Estimates, from a fitted model

Columns: ML-estimated lattice contribution to the thermal conductivity [W/(m K)]; ML-estimated modulus of elasticity [GPa]
Rh<sub>3</sub>Si<sub>4</sub>Yb is 5.7, 213
Sn<sub>0.99</sub>Rh<sub>0.01</sub>Sb<sub>2</sub> is 1.77, 58
CuGdOSe is 2.03, 94
GdFeSb is 3.53, 105
KAl<sub>0.64</sub>In<sub>0.36</sub>Te<sub>2</sub> is 0.76, 28.6
Ga<sub>0.3</sub>Os<sub>0.7</sub>Sb is 3.48, 159
GaSb<sub>2</sub>Tb is 2.55, 84
As<sub>4</sub>CaNi<sub>4</sub>Rb is 2.81, 66
CrSnTe<sub>3</sub> is 1.54, 41.0
P<sub>2</sub>RuTe is 10.1, 168
BiCoHf is 8.7, 178
TiZnSb2 is 4.86, 77
YbZn<sub>1.94</sub>Mg<sub>0.06</sub>Bi<sub>2</sub> is 1.98, 50
DyGePd is 3.21, 139
ClNiSb is 3.79, 57
La<sub>0.8455</sub>Ce<sub>0.0445</sub>Fe<sub>4</sub>Sb<sub>12.02</sub> is 1.46, 141